{"formula": "LaMg3Si3Pd3", "sg": "R-3m", "xc": "ML-r²SCAN", "Poisson's ratio": 0.276}
{"formula": "URuSb4", "sg": "#65", "xc": "ML-r²SCAN", "electrical resistivity times electron MFP [×10⁻¹⁶ Ω m²]": 52.0}
{"formula": "Ni6GaGe", "sg": "#123", "xc": "ML-r²SCAN", "elastic stiffness constant C33 [GPa]": 293}
{"formula": "CaMgSi2O6", "sg": "#15", "case": "Mn(Mg), in the growth that favours it most", "xc": "ML-r2SCAN with HSE06 band edges", "remark": "further charges may be stable", "charge-state +1 formation energy (EF at the VB maximum) [eV]": -2.87}
{"formula": "Rb2TlFeF6", "sg": "#225", "xc": "ML-r2SCAN+U", "elastic stiffness constant C11 [GPa]": 84}
{"formula": "Na3Ir4Ge4", "sg": "I-43m", "xc": "ML-r²SCAN", "plasmonic quality factor −ε1/ε2 at 633 nm": 0.05}
{"formula": "NiIn3Te", "sg": "#11", "xc": "ML-r2SCAN+rVV10", "lowest plasmon energy [eV]": 12.8}
{"formula": "Ba3Si4P6", "sg": "#11", "xc": "ML-r2SCAN+rVV10 shifted to the HSE06 gap", "optical absorption coefficient for vertical transitions at a wavelength of 589 nm [per μm]": 2.0}
{"formula": "Ce3Pd7Sn2", "sg": "#166", "xc": "ML-r²SCAN", "DOS(EF) (with SOC) [per eV per atom]": 0.86}
{"formula": "MnGe2Se4", "sg": "P2/c", "xc": "ML-r²SCAN", "electronic band gap at the r2SCAN level without SOC [eV]": 0.48}
{"formula": "YBiSe3", "sg": "R-3", "xc": "ML-r2SCAN+rVV10 shifted to the HSE06 gap", "long-wavelength refractive index": 3.08}
{"formula": "SrCaZn6", "sg": "#123", "xc": "ML-r²SCAN", "elastic stiffness constant C12 [GPa]": 30}
{"formula": "BeO (10-10) (P6_3mc) grown on BaMg2Sb2 (0001) (P-3m1)", "xc": "ML-r2SCAN+rVV10", "interface dipole potential [eV]": -0.45}
{"formula": "Zr2TiPt", "sg": "#123", "xc": "ML-r²SCAN", "DOS at EF [per eV per atom]": 0.75}
{"formula": "V4Al", "sg": "#1", "xc": "ML-r²SCAN", "square root of the mean-square Fermi velocity [×10⁵ m/s]": 1.51}
{"formula": "WY", "sg": "#141", "case": "neutral V(Y), Y-rich", "xc": "ML-r²SCAN", "formation energy of the unrelaxed defect [eV]": 2.97}
{"formula": "Bi2Sn2S7", "sg": "#9", "xc": "ML-r2SCAN + spin-orbit coupling", "spin splitting of the conduction band [meV]": 32.1}
{"formula": "Al0.8125Ga0.1875As0.5Sb0.5/AlAs on Al0.5Ga0.5As0.25Sb0.75(001)", "xc": "ML-HSE06 + spin-orbit coupling", "estimated band gap of AlAs [eV]": 1.32}
{"formula": "LiY2Ni2Pt", "sg": "#123", "xc": "ML-r²SCAN", "minimum reflectance of the dip [%]": 48.8}
{"formula": "C16H12TaN8", "sg": "#2", "xc": "ML-r2SCAN+rVV10 and HSE06", "birefringence δ": 0.388}
{"formula": "RhSn6Sb2", "sg": "P-62m", "xc": "ML-r2SCAN+rVV10", "solar-weighted absorptance of an optically thick sample [%]": 27.9}
{"formula": "Au6CaGe2", "sg": "#12", "xc": "ML-r²SCAN", "plasmonic quality factor −ε1/ε2 at 633 nm": 0.40}
{"formula": "BaMnSi3Se6", "sg": "#166", "case": "at 300 K", "xc": "ML-r2SCAN+rVV10", "heat-capacity-weighted anharmonic phonon linewidth as a percentage of frequency": 4.03}
{"formula": "ZrMo2 (110) (Fd-3m) grown on Li3TaO4 (001) (C2/c)", "xc": "ML-r2SCAN+rVV10", "minimum atom–atom distance between film and substrate [Å]": 2.10}